Na3LiZn2CuAs3 [I-42d, #122], temperature: 300 by ML-r2SCAN → directionally averaged lattice thermal conductivity κl at 300 K for a monoisotopic composition (Peierls–Boltzmann equation, r2SCAN) 1.72 W m⁻¹ K⁻¹
magnesium praseodymium oxide Mg2Pr2O5 [P-1, #2] by ML-r2SCAN → directionally averaged lattice thermal conductivity κl at 300 K for a monoisotopic composition (Peierls–Boltzmann equation, r2SCAN) 2.95 W m⁻¹ K⁻¹
barium strontium tungsten oxide Ba2SrWO6 [P-42m, #111] by ML-r2SCAN → directionally averaged lattice thermal conductivity κl at 300 K for a monoisotopic composition (Peierls–Boltzmann equation, r2SCAN) 1.13 W m⁻¹ K⁻¹
lead scandium selenide PbSc2Se4 [P2/m, #10], evaluated at temperature T = 300 K by ML-r2SCAN+rVV10 → kL (no isotope scattering) 1.69 W m⁻¹ K⁻¹
Y2CTe [Cmcm, #63] by ML-r2SCAN → directionally averaged lattice thermal conductivity κl at 300 K for a monoisotopic composition (Peierls–Boltzmann equation, r2SCAN) 4.8 W m⁻¹ K⁻¹
Sc3O3N [R-3, #148], evaluated at temperature T = 300 K by ML-r2SCAN → kL (no isotope scattering) 12.7 W m⁻¹ K⁻¹
A-type neodymium sesquioxide by ML-r2SCAN → directionally averaged lattice thermal conductivity κl at 300 K for a monoisotopic composition (Peierls–Boltzmann equation, r2SCAN) 5.6 W m⁻¹ K⁻¹
lanthanum aluminium oxide [Pnma, #62] by ML-r2SCAN → directionally averaged lattice thermal conductivity κl at 300 K for a monoisotopic composition (Peierls–Boltzmann equation, r2SCAN) 8.6 W m⁻¹ K⁻¹
manganese indium nickel oxide Mn2In6NiO12 [P4/m, #83], evaluated at temperature T = 300 K by ML-r2SCAN+U → kL (no isotope scattering) 8.8 W m⁻¹ K⁻¹
ZrHf7O16 [P-1], at 300 K by ML-r2SCAN → kL (no isotope scattering) 9.7 W m⁻¹ K⁻¹
AuSbS2 [P63/mmc, #194], evaluated at temperature T = 300 K by ML-r2SCAN → kL (no isotope scattering) 2.85 W m⁻¹ K⁻¹
rubidium silver selenide RbAg3Se2 [P63, #173], temperature: 300 by ML-r2SCAN → directionally averaged lattice thermal conductivity κl at 300 K for a monoisotopic composition (Peierls–Boltzmann equation, r2SCAN) 0.34 W m⁻¹ K⁻¹
barium tin nitride BaSnN2 [Cm, #8], evaluated at temperature T = 300 K by ML-r2SCAN → kL (no isotope scattering) 3.8 W m⁻¹ K⁻¹
Ho2GeO5 [P21/c], at 300 K by ML-r2SCAN → kL (no isotope scattering) 2.75 W m⁻¹ K⁻¹
indium titanium iridium oxide InTiIrO6 [P-31c, #163], evaluated at temperature T = 300 K by ML-r2SCAN → kL (no isotope scattering) 6.9 W m⁻¹ K⁻¹
MgGa2GeN4 [I-4, #82], temperature: 300 by ML-r2SCAN → directionally averaged lattice thermal conductivity κl at 300 K for a monoisotopic composition (Peierls–Boltzmann equation, r2SCAN) 96 W m⁻¹ K⁻¹
copper cadmium titanium oxide Cu3CdTi4O12 [Im-3, #204], evaluated at temperature T = 300 K by ML-r2SCAN → kL (no isotope scattering) 3.8 W m⁻¹ K⁻¹
calcium hafnium oxide CaHf2O5 [Cmcm, #63], evaluated at temperature T = 300 K by ML-r2SCAN → kL (no isotope scattering) 8.0 W m⁻¹ K⁻¹
Ca5Sc6O8Cl12 [Immm, #71] by ML-r2SCAN → directionally averaged lattice thermal conductivity κl at 300 K for a monoisotopic composition (Peierls–Boltzmann equation, r2SCAN) 1.76 W m⁻¹ K⁻¹
Cd2BeS3 [I213], at 300 K by ML-r2SCAN → kL (no isotope scattering) 5.2 W m⁻¹ K⁻¹
zircon-type ytterbium vanadate by ML-r2SCAN → directionally averaged lattice thermal conductivity κl at 300 K for a monoisotopic composition (Peierls–Boltzmann equation, r2SCAN) 6.0 W m⁻¹ K⁻¹
SrCr2S4 [I4/m], at 300 K by ML-r2SCAN+rVV10 → kL (no isotope scattering) 5.4 W m⁻¹ K⁻¹
barium bismuth iron oxide Ba2BiFeO6 [Fm-3m, #225], evaluated at temperature T = 300 K by ML-r2SCAN+U → kL (no isotope scattering) 4.9 W m⁻¹ K⁻¹
aluminum iridium oxide AlIrO3 [P63/mmc, #194], evaluated at temperature T = 300 K by ML-r2SCAN+U → kL (no isotope scattering) 104 W m⁻¹ K⁻¹
sodium lanthanum magnesium antimonide NaLaMg4Sb4 [P21, #4], evaluated at temperature T = 300 K by ML-r2SCAN+rVV10 → kL (no isotope scattering) 1.59 W m⁻¹ K⁻¹
BaBi4Te4S10 [Cmcm, #63], evaluated at temperature T = 300 K by ML-r2SCAN → kL (no isotope scattering) 0.74 W m⁻¹ K⁻¹
Ho2TiGaAsO9 [P321, #150], evaluated at temperature T = 300 K by ML-r2SCAN+U → kL (no isotope scattering) 3.3 W m⁻¹ K⁻¹
barium neodymium telluride BaNd2Te4 [I-42d, #122] by ML-r2SCAN+rVV10 → directionally averaged lattice thermal conductivity κl at 300 K for a monoisotopic composition (Peierls–Boltzmann equation, r2SCAN) 0.98 W m⁻¹ K⁻¹
Nb2SiS4F3 [Cm, #8], evaluated at temperature T = 300 K by ML-r2SCAN → kL (no isotope scattering) 9.8 W m⁻¹ K⁻¹
Li6S3Cl2 [P21/c, #14], temperature: 300 by ML-r2SCAN → directionally averaged lattice thermal conductivity κl at 300 K for a monoisotopic composition (Peierls–Boltzmann equation, r2SCAN) 1.40 W m⁻¹ K⁻¹
Tl4BaS7 [Pmn21], at 300 K by ML-r2SCAN+rVV10 → kL (no isotope scattering) 0.38 W m⁻¹ K⁻¹
dicalcium ruthenate [Pbam, #55], evaluated at temperature T = 300 K by ML-r2SCAN → kL (no isotope scattering) 11.2 W m⁻¹ K⁻¹